A fitted model's guesses for possibly hypothetical materials

At the ML-r2SCAN+rVV10 level, cubic YSb (100) deposited on orthorhombic Hf<sub>3</sub>AlN (021), fit 2 (remark: this method failed a lab check) shows a work of separation of 1.9 J m-2.